# ML estimates for known or invented materials

ML-r2SCAN gives ordered Na0.25Li0.75CuH3 (P4) an interband ε2 (1.25 eV) of 2.97.